Machine-learning estimates, not calculations

crystal; functional; remark; W_sep [J m-2]
Pnma SrHfO3(010) on Pnma SrZrO3(010); ML-estimated r2SCAN+rVV10; -; 3
BaTiO3 (110) (P4mm) covered by Ca3WO6 (10-1) (P2_1/c); ML-estimated r2SCAN+rVV10; -; 2.45
CsICl2 (01-12) (R-3m) covered by ZnO (0001)A (P6_3mc); ML-estimated r2SCAN+rVV10; -; 0.57
Ni3Si (110) (Pm-3m) covered by Nb (110) (Im-3m); ML-estimated r2SCAN+rVV10; -; 4.64
Au (110) (Fm-3m) covered by TiAl (101) (P4/mmm); ML-estimated r2SCAN+rVV10; -; 3.17
NiSb (10-11) (P6_3/mmc) covered by PaAs (100) (Fm-3m); ML-estimated r2SCAN+rVV10; -; 2.21
R32 Ni3S2(01-12) on Pm-3m SrTiO3(100); ML-estimated r2SCAN+rVV10; this method failed a lab check: work of separation; 1.43
P63/mmc NiSb(0001) on Im-3m Mo(110); ML-estimated r2SCAN+rVV10; -; 4.11
SrZn2As2 (10-11) (P-3m1) covered by ScAlN2 (010) (Pmc2_1) [wurtzite (10-10)]; ML-estimated r2SCAN+rVV10; -; 1.38
CaCl2 (010) (Pnnm) covered by Hf3Te2 (001) (I4/mmm); ML-estimated r2SCAN+rVV10; this method failed a lab check: work of separation; 0.16
ZnTe (110) (F-43m) covered by BaPd (010) (Cmcm); ML-estimated r2SCAN+rVV10; this method failed a lab check: work of separation; 0.81
CsCuO (110) (Cmcm) covered by Sn (101) (I4_1/amd); ML-estimated r2SCAN+rVV10; this method failed a lab check: work of separation; 0.34